{"formula": "Ba2LuGeO6", "sg": "R3m", "xc": "ML-r2SCAN", "sunlight absorbed by an opaque piece [%]": 82.7}
{"formula": "V3BAs", "sg": "Cmcm", "xc": "ML-r2SCAN", "sunlight absorbed by an opaque piece [%]": 42.6}
{"formula": "YPd6Sb4", "sg": "P-6m2", "xc": "ML-r2SCAN", "sunlight absorbed by an opaque piece [%]": 41.6}
{"formula": "CsSn2Ge3", "sg": "C2/m", "xc": "ML-r2SCAN", "sunlight absorbed by an opaque piece [%]": 55.1}
{"formula": "Pt3AgZn4", "sg": "Pmmm", "xc": "ML-r2SCAN", "sunlight absorbed by an opaque piece [%]": 30.6}
{"formula": "ZrSb2", "sg": "I4/mmm", "xc": "ML-r2SCAN", "sunlight absorbed by an opaque piece [%]": 45.0}
{"formula": "Ti4Si2CN", "sg": "P-3m1", "xc": "ML-r2SCAN", "sunlight absorbed by an opaque piece [%]": 44.9}
{"formula": "YPd5In2", "sg": "I4/mmm", "xc": "ML-r2SCAN", "sunlight absorbed by an opaque piece [%]": 43.8}
{"formula": "Ba2In3Al4Ge", "sg": "P-4m2", "xc": "ML-r2SCAN", "sunlight absorbed by an opaque piece [%]": 38.8}
{"formula": "FeNaGa", "sg": "P4/nmm", "xc": "ML-r2SCAN", "sunlight absorbed by an opaque piece [%]": 44.9}
{"formula": "LaTiCa3", "sg": "Cmcm", "xc": "ML-r2SCAN", "sunlight absorbed by an opaque piece [%]": 37.4}
{"formula": "ZrIrIn2", "sg": "I4/mmm", "xc": "ML-r2SCAN", "sunlight absorbed by an opaque piece [%]": 39.6}
{"formula": "Tm2CdAu6", "sg": "I4_1/acd", "xc": "ML-r2SCAN", "sunlight absorbed by an opaque piece [%]": 34.6}
{"formula": "CaCu5V2", "sg": "Immm", "xc": "ML-r2SCAN", "sunlight absorbed by an opaque piece [%]": 38.4}
{"formula": "MgTiRu2", "sg": "P4/mmm", "xc": "ML-r2SCAN", "sunlight absorbed by an opaque piece [%]": 39.9}
{"formula": "CaAg4In6", "sg": "I-42m", "xc": "ML-r2SCAN", "sunlight absorbed by an opaque piece [%]": 23.3}